{"formula": "In0.25Ga0.75As0.0625P0.9375/In0.25Al0.125Ga0.625As0.875P0.125 on GaAs(001)", "xc": "ML-HSE06 with spin–orbit coupling", "remark": "this method failed a lab check", "electron barrier from the first layer into the second [eV]": -0.3}
{"formula": "melt-quenched amorphous (HfO2)0.355(Al2O3)0.171(ZrO2)0.329(La2O3)0.145", "xc": "ML-r2SCAN meta-GGA", "remark": "a learned potential made the glass", "static dielectric constant": 19}
{"formula": "ordered Mg0.75Hg0.25Se", "sg": "P-43m", "case": "magnesium-site zinc", "xc": "an ML model of the study of a defect (r2SCAN+rVV10, against HSE06's band edges, with one trapped carrier's self-interaction removed)", "remark": "further charges may be stable", "defect's formation energy in mid-gap, under the growth that favours it [eV]": 0.0}
{"formula": "ZnS0.0625Se0.9375–ZnS0.4375Te0.5625 heterointerface (substrate: MgSe(110))", "xc": "ML-HSE06 with spin–orbit coupling", "remark": "this method failed a lab check", "hole barrier from the first layer into the second [eV]": -0.4}